Estimates for ideal, clean interfaces

Q: What does estimated r²SCAN+rVV10 give for R-3m AgScO2(01-12) on R-3m RbTmS2(10-11)?
A: The work of separation is 0.69 J/m².

Task: estimate the estimated r²SCAN+rVV10 result for Nb (110) in contact with La2SiO5 (100) (X1 oxyorthosilicate type) (remark: this method failed a lab check: a work of adhesion's change between two substrates).
Answer: work of separation 1.48 J/m²

Task: estimate the estimated r²SCAN+rVV10 result for P-3m1 Ag2F(01-11) on F-43m AlSb(110) (remark: this method failed a lab check: work of separation).
Answer: work of separation 1.77 J/m²

Task: estimate the estimated r²SCAN+rVV10 result for CuPd (110) in contact with VB (111) (CrB type) (remark: this method has passed no lab check, and failed one on pairs that react).
Answer: work of separation 4.07 J/m²

Q: What does estimated r²SCAN+rVV10 give for P4/nmm HfSiS(001) on Pm-3m ScAl3(100)?
A: The work of separation is 1.14 J/m².

Task: estimate the estimated r²SCAN+rVV10 result for a Ni3P (100)/Cu2ZnGeTe4 (001) junction (remark: this method failed a lab check: work of separation).
Answer: work of separation 2.21 J/m²

Task: estimate the estimated r²SCAN+rVV10 result for an AgCuS (010)/BaCu2O2 (001) junction.
Answer: work of separation 0.83 J/m²

Task: estimate the estimated r²SCAN+rVV10 result for P63/mmc MnSb(10-11) on Pnnm InS(010) (remark: this method failed a lab check: work of separation).
Answer: work of separation 1.35 J/m²

Task: estimate the estimated r²SCAN+rVV10 result for a CdO (100)/Tl2PtCl6 (110) junction.
Answer: work of separation 0.35 J/m²

Q: What does estimated r²SCAN+rVV10 give for an YAg (110)/NbB2 (11-20) junction?
A: The work of separation is 3.14 J/m².

Q: What does estimated r²SCAN+rVV10 give for a ZnGa2S4 (100)/hexagonal GaN (11-20) junction?
A: The work of separation is 0.76 J/m².

Q: What does estimated r²SCAN+rVV10 give for R-3m Al4C3(0001) on P3m1 CuScS2(11-20)?
A: The work of separation is 0.99 J/m².

Task: estimate the estimated r²SCAN+rVV10 result for a MnAs (10-10)/tetragonal ZrO2 (001) junction (remark: this method failed a lab check: work of separation).
Answer: work of separation 0.67 J/m²

Task: estimate the estimated r²SCAN+rVV10 result for a PdCu3 (100)/K (100) junction.
Answer: work of separation 1.27 J/m²

Task: estimate the estimated r²SCAN+rVV10 result for a MoO3 (100)/LaOF (100) junction.
Answer: work of separation 0.47 J/m²

Q: What does estimated r²SCAN+rVV10 give for I4/mmm In(001) on Fm-3m CaS(100) (remark: this method failed a lab check: work of separation)?
A: The work of separation is 0.47 J/m².

Q: What does estimated r²SCAN+rVV10 give for a P (010)/SrMg2As2 (0001) junction?
A: The work of separation is 0.57 J/m².

Q: What does estimated r²SCAN+rVV10 give for a Ta2Se (001)/CuSe2 (010) junction?
A: The work of separation is 0.39 J/m².

Q: What does estimated r²SCAN+rVV10 give for Fm-3m Co2MnSi(111) on Pm-3m VIr3(111)?
A: The work of separation is 4.51 J/m².

Task: estimate the estimated r²SCAN+rVV10 result for a CoAl (110)/trigonal Si3N4 (10-10) junction (remark: this method failed a lab check: work of separation).
Answer: work of separation 2.57 J/m²

Task: estimate the estimated r²SCAN+rVV10 result for I4/mcm Zr2Si(211) on Cmcm ZrSi2(021).
Answer: work of separation 3.08 J/m²

Task: estimate the estimated r²SCAN+rVV10 result for a Nb3Au (100)/LaCuOS (102) junction (remark: this method failed a lab check: work of separation).
Answer: work of separation 2.11 J/m²

Q: What does estimated r²SCAN+rVV10 give for a Cu2ZnSiS4 (010)/Sb2TeSe2 (0001) junction?
A: The work of separation is 0.3 J/m².

Q: What does estimated r²SCAN+rVV10 give for a bcc W (111)/CdP2 (100) junction (remark: this method failed a lab check: work of separation)?
A: The work of separation is 2.44 J/m².